Crystal; Space group; Theory; Interband ε_2 at 1 eV
Ge2RuCu; Pm; ML-r2SCAN; 19.1
AuBiRb3; P6_3/m; ML-r2SCAN+rVV10; 1.86
Os7P2Te; I4/mmm; ML-r2SCAN; 37.5
HgIn4Se3; Pmmm; ML-r2SCAN+rVV10; 22.4
AuBiZn2; P4/mmm; ML-r2SCAN; 46.9
GaAlSn; P21/m; ML-r2SCAN; 84
La2PRh; P2_1/m; ML-r2SCAN; 20.5
Pb2Se; P-3m1; ML-r2SCAN+rVV10; 14.9
AlCo5; Cmmm; ML-r2SCAN; 37.3
CoCuGaMg; F-43m; ML-r2SCAN; 20.8
Ba3SrMgZn3Ag20; I-4m2; ML-r2SCAN; 42.5
Zr7AlIr2S2; R-3m; ML-r2SCAN; 35.2